Machine-learning estimates, not calculations

| compound | space group | system | method | result |
|---|---|---|---|---|
| monoclinic ZrO2 | - | Cu on the Zr sublattice next to one P atom in place of a host O atom | ML-estimated HSE06 | pair binding energy for a Fermi level at mid-gap 3.55 eV |
| α-Al2O3 | R-3c | Zn in place of one Al atom beside a P atom occupying an O site | estimated HSE06 | binding energy (positive if they attract) (P_O(0) + Zn_Al(-1) → P_O–Zn_Al(-1)) 0.34 eV |
| wurtzite GaN | - | Sc occupying one Ga site and substitutional Ca on the Ga site on neighbouring sites | ML-estimated HSE06 | binding energy (positive if they attract) (Fermi level at the conduction band's bottom) 0 eV |
| β-Si3N4 | - | Zr in place of one Si atom beside Hf on the Si site | estimated HSE06 | pair binding energy at total charge +1 0.06 eV |
| ZB GaAs | - | N substituting for As immediately neighbouring the Nb-on-Ga substitution | estimated HSE06 | pair binding energy at total charge 0 0.5 eV |
| hafnon, HfSiO4 | - | Be_Si substitutional defect adjacent to Ge occupying one Hf site | ML-estimated HSE06 | complex binding energy for total charge +2 0.46 eV |
| monoclinic HfO2 | - | first-neighbour pair formed by an extra N atom between lattice sites and Al substituting for Hf | surrogate HSE06 | Fermi-level-dependent binding energy at the host's own trapped hole's level 2.31 eV |
| wurtzite AlN | - | As_N-Hf_Al pair | estimated HSE06 | energy lowering upon pairing, As_N(+2) + Hf_Al(+1) → As_N–Hf_Al(+3) -0.79 eV |
| rutile SnO2 | - | Ga on the Sn sublattice in the first coordination shell of a single Fe atom replacing Sn | ML-HSE06 | binding energy of the pair in charge state +1 0.65 eV |
| 4H-SiC | P63mc | extra, interstitial Li atom beside Si substituting for C | ML-estimated HSE06 | binding energy when E_F lies at mid-gap 0.36 eV |
| bixbyite In2O3 | - | 1NN complex of substitutional Si on the In site with the As-on-O substitution | ML-predicted HSE06 | energy released by the reaction As_O(-1) + Si_In(+1) → As_O–Si_In(0) 1.34 eV |
| diamond cubic Si | Fd-3m | Zn on Si's site next to interstitial Na | ML-HSE06 | reaction energy gain for Zn_Si(-1) + Na_i(+1) → Zn_Si–Na_i(0) 0.75 eV |